Estimated by a model fitted to DFT

Calculations on WB$_{2}$ (0001) (P6$_{3}$/mmc) on top of RbI (110) (Fm$\bar{3}$m) with ML-estimated r2SCAN+rVV10 (remark: this method failed a lab check: work of separation) yield a work of separation W$_{sep}$ of 0.69 J/m^2. With ML-estimated r2SCAN+rVV10, we obtain for Hf$_{3}$AlN (010) (Cmcm) on top of Ta$_{2}$C (01$\bar{1}$1) (P$\bar{3}$m1) a work of separation W$_{sep}$ of 3.99 J/m^2. With ML-estimated r2SCAN+rVV10, we obtain for OsP$_{2}$ (101) (Pnnm) on top of BiOI (001) (P4/nmm) a work of separation W$_{sep}$ of 0.31 J/m^2. Calculations on AlInP$_{2}$ (100) (P$\bar{4}$m2) [zincblende (110)] on top of Ga$_{2}$AsP (112) (P$\bar{4}$m2) [zincblende (110)] with ML-estimated r2SCAN+rVV10 yield a work of separation W$_{sep}$ of 2.07 J/m^2. With ML-estimated r2SCAN+rVV10, we obtain for Pt$_{2}$B (10$\bar{1}$0) (P6$_{3}$/mmc) on top of HfC (100) (Fm$\bar{3}$m) a work of separation W$_{sep}$ of 3.29 J/m^2. With ML-estimated r2SCAN+rVV10, we obtain for SiO$_{2}$ (10$\bar{1}$0) (P3$_{2}$21) on top of GdAlO$_{3}$ (001) (Pnma) a work of separation W$_{sep}$ of 3.18 J/m^2. Calculations on Os (0001) (P6$_{3}$/mmc) on top of Mg$_{2}$Sn (110) (Fm$\bar{3}$m) with ML-estimated r2SCAN+rVV10 (remark: this method failed a lab check: work of separation) yield a work of separation W$_{sep}$ of 2.78 J/m^2. With ML-estimated r2SCAN+rVV10, we obtain for Nb$_{3}$Si$_{2}$ (111) (P4/mbm) on top of Cr$_{2}$AlC (0001) (P6$_{3}$/mmc) a work of separation W$_{sep}$ of 4.73 J/m^2. Calculations on Ti$_{2}$O (0001) (P$\bar{3}$m1) on top of Cu$_{2}$ZnSiTe$_{4}$ (103) (I$\bar{4}$2m) with ML-estimated r2SCAN+rVV10 (remark: this method failed a lab check: work of separation) yield a work of separation W$_{sep}$ of 2.85 J/m^2. With ML-estimated r2SCAN+rVV10, we obtain for MgWO$_{4}$ (010) (P2/c) on top of SiO$_{2}$ (100) (I$\bar{4}$2d) a work of separation W$_{sep}$ of 1.43 J/m^2. With ML-estimated r2SCAN+rVV10, we obtain for ThNi$_{2}$ (10$\bar{1}$1) (P6/mmm) on top of ScAl$_{3}$ (100) (Pm$\bar{3}$m) a work of separation W$_{sep}$ of 3.21 J/m^2. With ML-estimated r2SCAN+rVV10, we obtain for W(110) on HfO2(100) (polar orthorhombic hafnia structure) (remark: this method failed a lab check: a work of adhesion's change between two substrates) a work of separation W$_{sep}$ of 2.15 J/m^2. With ML-estimated r2SCAN+rVV10, we obtain for TiTe$_{2}$ (0001) (P$\bar{3}$m1) on top of Cu$_{2}$O (111) (Pn$\bar{3}$m) (remark: this method failed a lab check: work of separation) a work of separation W$_{sep}$ of 0.81 J/m^2. With ML-estimated r2SCAN+rVV10, we obtain for the Pb (001)/CaO (110) interface (remark: this method failed a lab check: a work of adhesion's change between two substrates) a work of separation W$_{sep}$ of 0.9 J/m^2. With ML-estimated r2SCAN+rVV10, we obtain for Cmmm BiTi8O7(010) on Im-3m W(111) a work of separation W$_{sep}$ of 2.69 J/m^2. Calculations on P4/mmm CoPt(001) on Fm-3m CdF2(111) with ML-estimated r2SCAN+rVV10 (remark: this method failed a lab check: work of separation) yield a work of separation W$_{sep}$ of 1.12 J/m^2. With ML-estimated r2SCAN+rVV10, we obtain for FeCo (110) (Pm$\bar{3}$m) on top of MgAg (110) (Pm$\bar{3}$m) a work of separation W$_{sep}$ of 3.1 J/m^2. Calculations on TiB (001) (Pnma) on top of CsICl$_{2}$ (11$\bar{2}$0) (R$\bar{3}$m) with ML-estimated r2SCAN+rVV10 (remark: this method failed a lab check: work of separation) yield a work of separation W$_{sep}$ of 2.03 J/m^2. Calculations on Sr$_{2}$Nb$_{5}$O$_{9}$ (001) (P4/mmm) on top of Ag$_{2}$SiS$_{3}$ (001) (P2$_{1}$/c) with ML-estimated r2SCAN+rVV10 (remark: this method failed a lab check: work of separation) yield a work of separation W$_{sep}$ of 0.9 J/m^2. With ML-estimated r2SCAN+rVV10, we obtain for P6/mmm TaB2(0001) on P-3m1 Rb2PtC2(10-10) (remark: this method failed a lab check: work of separation) a work of separation W$_{sep}$ of 0.83 J/m^2. Calculations on R-3m B(01-12) on Fm-3m Ar(110) with ML-estimated r2SCAN+rVV10 yield a work of separation W$_{sep}$ of 0.21 J/m^2. Calculations on Co$_{2}$MnSi (110) (Fm$\bar{3}$m) on top of ScB$_{2}$ (10$\bar{1}$1) (P6/mmm) with ML-estimated r2SCAN+rVV10 yield a work of separation W$_{sep}$ of 3.39 J/m^2. With ML-estimated r2SCAN+rVV10, we obtain for the CuZn (110)/Na$_{2}$O (110) interface (remark: this method failed a lab check: a work of adhesion's change between two substrates) a work of separation W$_{sep}$ of 1.38 J/m^2. Calculations on Pm-3m LaMg(110) on Pn-3m SiC2N4(100) with ML-estimated r2SCAN+rVV10 (remark: this method failed a lab check: work of separation) yield a work of separation W$_{sep}$ of 2.22 J/m^2.